Machine-learning estimates, not calculations

## P4/mmm NbRu(101) on I-4 Ni3P(101)
estimated r2SCAN+rVV10 results
work of separation: 4.03 J/m²

## HfO2(010) (Pbca) covered by LiPb(10-11)
estimated r2SCAN+rVV10 results
remark: this method failed a lab check: work of separation
work of separation: 1.71 J/m²

## RuSe2(100) covered by Co2Al9(001)
estimated r2SCAN+rVV10 results
remark: this method failed a lab check: work of separation
work of separation: 1.92 J/m²

## Ca3GeO(110) covered by CaF2(111)
estimated r2SCAN+rVV10 results
work of separation: 0.95 J/m²

## P63/mmc Co(0001) on Fm-3m NaBr(100)
estimated r2SCAN+rVV10 results
remark: this method failed a lab check: work of separation
work of separation: 0.46 J/m²

## Zr(0001) covered by Ti2AlC(0001)
estimated r2SCAN+rVV10 results
work of separation: 3.89 J/m²

## Fm-3m CoSi2(111) on R-3m Bi3Se4(0001)
estimated r2SCAN+rVV10 results
work of separation: 1.18 J/m²

## trigonal GeO2(01-11) covered by Fe2B(001)
estimated r2SCAN+rVV10 results
remark: this method failed a lab check: work of separation
work of separation: 2.27 J/m²

## TaB2(10-11) covered by Ru2Si(010)
estimated r2SCAN+rVV10 results
work of separation: 3.88 J/m²

## PtSn2(110) covered by CuAl2(211)
estimated r2SCAN+rVV10 results
work of separation: 1.76 J/m²

## PbZrO3(001) covered by Mg2NF(001)
estimated r2SCAN+rVV10 results
work of separation: 2.59 J/m²

## P63/mmc Hf(10-11) on P-3m1 Tm2O2S(01-11)
estimated r2SCAN+rVV10 results
remark: this method failed a lab check: work of separation
work of separation: 2.6 J/m²